# Surrogate-model predictions (not simulated directly)

ML-r2SCAN and r2SCAN+rVV10 run on Zn3Li4Na2SiS8 [No. 31] finished: static dielectric constant κ = 8
ML-r2SCAN+U and HSE06 run on Rh3Fe4Ga9Li6Na2O28 [No. 2] finished: static dielectric constant κ = 14
ML-r2SCANh run on Al2CS [No. 21] finished: static dielectric constant κ = 9
ML-HSE run on CdSO4 [Pmn21] finished: static dielectric constant κ = 9